Machine-learning estimates, not calculations

ML-estimated r2SCAN+rVV10 predicts that Pm-3m Pd3Sn(110) on Pm-3m BaSnO3(100) (remark: this method failed a lab check: work of separation) has a separation work of 1.81 J m-2.

ML-estimated r2SCAN+rVV10 gives Pa-3 PdSb2(100) on Pm-3m BaMoO3(100) a separation work of 1.04 J m-2.

ML-estimated r2SCAN+rVV10 predicts that P63/mmc La(0001) on Pm-3m Ba3SnO(111) has a separation work of 1.62 J m-2.

ML-estimated r2SCAN+rVV10 gives an Au(111) coating on wurtzite-type BeO(10−10) (remark: this method failed a lab check: a work of adhesion's change between two substrates) an ideal work of separation (W_sep) of 0.58 J m-2.

ML-estimated r2SCAN+rVV10 predicts that a ZrSi2(010) [Cmcm]/Ta2GaC(0001) [P6_3/mmc] stack has a separation work of 5.27 J m-2.

ML-estimated r2SCAN+rVV10 predicts that Pnnm Pd2B(110) on P-3m1 SrMg2Bi2(10-11) (remark: this method failed a lab check: work of separation) has a separation work of 1.51 J m-2.

ML-estimated r2SCAN+rVV10 predicts that a V2AlC(0001) [P6_3/mmc]/MoSi2(110) [I4/mmm] stack has a separation work of 5.13 J m-2.

ML-estimated r2SCAN+rVV10 gives a Sb2Te2Se(0001) [R-3m]/ZnS(111)B [F-43m] stack a separation work of 0.36 J m-2.

ML-estimated r2SCAN+rVV10 gives a Mo3Te4(10-11) [R-3]/Rb2SnCl6(100) [Fm-3m] stack (remark: this method failed a lab check: work of separation) a separation work of 0.38 J m-2.

ML-estimated r2SCAN+rVV10 gives a KPrS2(10-14) [R-3m]/MgF2(100) [P4_2/mnm] stack a separation work of 0.42 J m-2.

ML-estimated r2SCAN+rVV10 predicts that a BaGeF6(01-12) [R-3m]/ZnSe(110) [F-43m] stack has a separation work of 0.36 J m-2.

ML-estimated r2SCAN+rVV10 predicts that Fd-3m Bi2Ir2O7(110) on Fd-3m YRh2(110) has a separation work of 3.24 J m-2.